Estimated by a model fitted to DFT

compound, method, remark, work of separation W_sep [J m-2]
Pm-3m BaSnO3(110) on R-3m CuAlO2(01-12), estimated r2SCAN+rVV10, -, 1.61
Pnma Ni2Si(100) on Cmcm Fe3Al2Si4(001), estimated r2SCAN+rVV10, -, 4.29
Ba3V2O8(01-12) [R-3m] covered by Ge(110) [Fd-3m], estimated r2SCAN+rVV10, -, 0.77
SiS2(010) [Ibam] covered by Bi2O3(10-1) [P2_1/c], estimated r2SCAN+rVV10, -, 0.2
NaLuS2(0001) [R-3m] covered by Bi2O2Te(112) [I4/mmm], estimated r2SCAN+rVV10, -, 0.77
PrPt2(100) [Fd-3m] covered by FeAl3Si2(001) [Pbcn], estimated r2SCAN+rVV10, -, 3.42
SiC(111)B [F-43m] covered by PrHg(111) [Pm-3m], estimated r2SCAN+rVV10, this method failed a lab check: work of separation, 3.22
GaN(100) [F-43m] covered by AgI(110) [F-43m], estimated r2SCAN+rVV10, -, 1.11
Ca3Ti2O7(110) [Cmc2_1] covered by YbSi2(10-11) [P6/mmm], estimated r2SCAN+rVV10, this method failed a lab check: work of separation, 1.06
ScPt3(110) [Pm-3m] covered by Mo3Si(110) [Pm-3n], estimated r2SCAN+rVV10, -, 5.45
Bi2Se3(0001) [R-3m] covered by LaAsTe(100) [Pnma], estimated r2SCAN+rVV10, -, 0.54
TaSe3(001) [P2_1/m] covered by LaMg(110) [Pm-3m], estimated r2SCAN+rVV10, -, 2.02
Ti2O(10-10) [P-3m1] covered by SrMg(100) [Pm-3m], estimated r2SCAN+rVV10, -, 2.39
CaMg2As2(10-11) [P-3m1] covered by MoS2(0001) [R3m], estimated r2SCAN+rVV10, -, 0.38
P63/mmc MoTe2(0001) on Fm-3m Ar(111), estimated r2SCAN+rVV10, -, 0.16
Bi4Ge3O12(100) [I-43d] covered by RhSi(100) [P2_13], estimated r2SCAN+rVV10, this method failed a lab check: work of separation, 1.42
I-43d Bi4Si3O12(110) on P42/nmc ZrO2(100), estimated r2SCAN+rVV10, -, 1.41
ZrSe2(0001) [P-3m1] covered by Si(111) [Fd-3m], estimated r2SCAN+rVV10, -, 1.29
ZrSi(001) [Cmcm] covered by Tc(10-10) [P6_3/mmc], estimated r2SCAN+rVV10, -, 3.94
Ag(110) [Fm-3m] covered by Cr2AlC(0001) [P6_3/mmc], estimated r2SCAN+rVV10, -, 2.69
InP(111)B [F-43m] covered by HoRh(111) [Pm-3m], estimated r2SCAN+rVV10, this method failed a lab check: work of separation, 3.21
Ca2GeO4(010) [Pnma] covered by YAlO3(001) [Pnma], estimated r2SCAN+rVV10, -, 1.84
ZnO2H2(101) [P2_12_12_1] covered by CaMg2N2(10-11) [P-3m1], estimated r2SCAN+rVV10, -, 0.84
NaH(100) [Fm-3m] covered by Cu3Ge(001) [Pmmn], estimated r2SCAN+rVV10, this method failed a lab check: work of separation, 0.62
Sr2NBr(0001) [R-3m] covered by NbP(101) [I4_1md], estimated r2SCAN+rVV10, this method failed a lab check: work of separation, 0.32
MoS2(0001) [R3m] covered by PtSn2(111) [Fm-3m], estimated r2SCAN+rVV10, this method failed a lab check: work of separation, 0.42
K2MgH4(001) [I4/mmm] covered by GaP(110) [F-43m], estimated r2SCAN+rVV10, -, 0.47
Zr(0001)/rock salt-type HfC(110) interface, estimated r2SCAN+rVV10, "this method has passed no lab check, and failed one on pairs that react", 4.78
Pt(100) [Fm-3m] covered by MoP(10-10) [P-6m2], estimated r2SCAN+rVV10, -, 4.27
CdF2(110) [Fm-3m] covered by NdPdBi(110) [F-43m], estimated r2SCAN+rVV10, -, 1.8
Ti5Si3(0001) [P6_3/mcm] covered by HoRh(111) [Pm-3m], estimated r2SCAN+rVV10, -, 3.89
Cs2S(101) [Pnma] covered by TaSb2(001) [C2/m], estimated r2SCAN+rVV10, this method failed a lab check: work of separation, 0.63